Machine-learning estimates, not calculations

ML-r2SCAN+rVV10 predicts that orthorhombic ruthenium diboride (001) with a rhombohedral nickel carbide (10-14) overlayer has a work of separation (WoS) of 4.71 J m-2. ML-r2SCAN+rVV10 predicts that Fm-3m Rh(100) on Fd-3m LaRu2(110) has a work of separation (WoS) of 4.66 J m-2. ML-r2SCAN+rVV10 predicts that rhombohedral RbTmS2 (0001) with an orthorhombic lead bromide (001) overlayer has a work of separation (WoS) of 0.26 J m-2. ML-r2SCAN+rVV10 gives tetragonal zirconium monosulfide (001) with a GdFeO3-type SRO (010) overlayer a work of separation (WoS) of 3.07 J m-2. ML-r2SCAN+rVV10 predicts that Fm-3m ScS(100) on P63/mmc Sr(10-10) has a work of separation (WoS) of 0.86 J m-2. ML-r2SCAN+rVV10 gives cubic argon (111) with a hexagonal tungsten disulfide (0001) overlayer a work of separation (WoS) of 0.12 J m-2. ML-r2SCAN+rVV10 gives cubic copper(I) bromide (111)A with a CdI2-type palladium ditelluride (0001) overlayer (remark: this method failed a lab check: work of separation) a work of separation (WoS) of 0.61 J m-2. ML-r2SCAN+rVV10 predicts that hexagonal molybdenum diselenide (0001) with a CrSi2-type tantalum digermanide (0001) overlayer (remark: this method failed a lab check: work of separation) has a work of separation (WoS) of 0.68 J m-2. ML-r2SCAN+rVV10 gives orthorhombic calcium zirconate (001) with a cubic germanium (110) overlayer a work of separation (WoS) of 1.28 J m-2. ML-r2SCAN+rVV10 gives rhombohedral barium hexafluorostannate (10-10) with an orthorhombic cadmium diphosphide (100) overlayer a work of separation (WoS) of 0.32 J m-2. ML-r2SCAN+rVV10 predicts that rhombohedral bismuth telluride (0001) with a β-Li3Sb (111) overlayer has a work of separation (WoS) of 0.62 J m-2. ML-r2SCAN+rVV10 predicts that hexagonal hafnium (10-11) with a hexagonal copper(II) sulfide (0001) overlayer has a work of separation (WoS) of 3.45 J m-2. ML-r2SCAN+rVV10 gives hexagonal BaAg5 (11-21) with a hexagonal carbon (0001) overlayer a work of separation (WoS) of 0.5 J m-2. ML-r2SCAN+rVV10 predicts that P42/mnm GeO2(100) on I-42d MgGeAs2(110) has a work of separation (WoS) of 0.68 J m-2. ML-r2SCAN+rVV10 predicts that cubic sodium selenide (110) with an orthorhombic Ca3SiO (100) overlayer has a work of separation (WoS) of 0.77 J m-2. ML-r2SCAN+rVV10 predicts that the MnP-type platinum silicide (111)–indium (101) interface (remark: this method has passed no lab check, and failed one on pairs that react) has an interfacial cleavage energy of 1.74 J m-2. ML-r2SCAN+rVV10 predicts that monoclinic manganese phosphorus trisulfide (001) with a hexagonal aluminum nitride (10-10) overlayer has a work of separation (WoS) of 0.61 J m-2. ML-r2SCAN+rVV10 predicts that Pnma Ni2Ge(100) on P63/mmc Cd(10-10) has a work of separation (WoS) of 1.98 J m-2. ML-r2SCAN+rVV10 gives hexagonal gallium nitride (10-10) with a trigonal platinum diselenide (0001) overlayer (remark: this method failed a lab check: work of separation) a work of separation (WoS) of 0.53 J m-2. ML-r2SCAN+rVV10 gives I-42m V3S(110) on I4/mmm Sr4As2O(001) (remark: this method failed a lab check: work of separation) a work of separation (WoS) of 1.04 J m-2. ML-r2SCAN+rVV10 gives rhombohedral RbDyO2 (0001) with a rhombohedral barium hexafluorosilicate (11-20) overlayer a work of separation (WoS) of 0.27 J m-2. ML-r2SCAN+rVV10 predicts that rock-salt niobium nitride (100) with a face-centered cubic actinium (100) overlayer has a work of separation (WoS) of 1.72 J m-2. ML-r2SCAN+rVV10 predicts that the orthorhombic perovskite-type lanthanum scandate (001)–strontium (111) interface (remark: this method failed a lab check: a work of adhesion's change between two substrates) has an interfacial cleavage energy of 0.8 J m-2. ML-r2SCAN+rVV10 predicts that body-centered cubic niobium (110) with an orthorhombic diniobium carbide (011) overlayer has a work of separation (WoS) of 3.58 J m-2.